Machine-learning estimates, not calculations

## orthorhombic Ag3PSe4(010)/cubic Si(111) junction
ML-r2SCAN+rVV10 results
work of separation: 1.71 J/m²

## hexagonal MoS2(0001)/α-SrTa2O6(100) junction
ML-r2SCAN+rVV10 results
work of separation: 0.34 J/m²

## bcc Na(110)/cubic RhSi(110) junction
ML-r2SCAN+rVV10 results
work of separation: 1.56 J/m²

## Pt(111)/TaN-terminated ε-Fe2N-type Ta2N(11−21) interface
ML-r2SCAN+rVV10 results
remark: this method has passed no lab check, and failed one on pairs that react
work of separation: 5.04 J/m²

## Fm-3m LiF(100) on Pnma CaZrO3(100)
ML-r2SCAN+rVV10 results
work of separation: 0.61 J/m²

## cubic Ir(110)/monoclinic MoO2(10-1) junction
ML-r2SCAN+rVV10 results
work of separation: 2.91 J/m²

## pyrochlore Bi2Ru2O7(100)/rutile RuO2(110) junction
ML-r2SCAN+rVV10 results
work of separation: 1.58 J/m²

## orthorhombic Ge2ON2(100)/M'-GdTaO4(010) junction
ML-r2SCAN+rVV10 results
work of separation: 1.79 J/m²

## NaTl-type LiGa(110)/tetragonal CuAl2(110) junction
ML-r2SCAN+rVV10 results
work of separation: 1.56 J/m²

## rock-salt ThSe(100)/trirutile ZnSb2O6(100) junction
ML-r2SCAN+rVV10 results
remark: this method failed a lab check: work of separation
work of separation: 4 J/m²

## Pnma Ni2Si(001) on Fm-3m Na2Te(111)
ML-r2SCAN+rVV10 results
remark: this method failed a lab check: work of separation
work of separation: 0.78 J/m²

## orthorhombic MgTi2O5(001)/rhombohedral Al2O3(01-12) junction
ML-r2SCAN+rVV10 results
work of separation: 1.84 J/m²

## hexagonal Cr2AlC(0001)/fluorite CaF2(111) junction
ML-r2SCAN+rVV10 results
remark: this method failed a lab check: work of separation
work of separation: 0.79 J/m²

## Ir(111)/Co2Si-type Ni2Si(210) interface
ML-r2SCAN+rVV10 results
remark: this method has passed no lab check, and failed one on pairs that react
work of separation: 4.37 J/m²

## hcp Er(10-11)/rhombohedral KYS2(0001) junction
ML-r2SCAN+rVV10 results
remark: this method failed a lab check: work of separation
work of separation: 0.61 J/m²

## fcc Pt(100)/orthorhombic Pd3Te2(021) junction
ML-r2SCAN+rVV10 results
work of separation: 2.95 J/m²

## cubic HfN(100)/rhombohedral KTbS2(10-11) junction
ML-r2SCAN+rVV10 results
remark: this method failed a lab check: work of separation
work of separation: 0.93 J/m²

## cubic SrHg(110)/L12 HfIr3(111) junction
ML-r2SCAN+rVV10 results
work of separation: 2.53 J/m²

## cubic SrHg(100)/α-Ga(001) junction
ML-r2SCAN+rVV10 results
work of separation: 1.89 J/m²

## tetragonal V5Si3(110)/tetragonal MnIr(101) junction
ML-r2SCAN+rVV10 results
work of separation: 4.44 J/m²

## hexagonal Dy(10-10)/B2 VTc(110) junction
ML-r2SCAN+rVV10 results
work of separation: 3.37 J/m²

## Pb(001)/wurtzite-type BeO(10−10) interface
ML-r2SCAN+rVV10 results
remark: this method failed a lab check: a work of adhesion's change between two substrates
work of separation: 0.37 J/m²

## rhombohedral YI3(0001)/tetragonal BiOCl(001) junction
ML-r2SCAN+rVV10 results
work of separation: 0.2 J/m²

## Cu(111)/rock salt-type VC(001) interface
ML-r2SCAN+rVV10 results
remark: this method has passed no lab check, and failed one on pairs that react
work of separation: 2.45 J/m²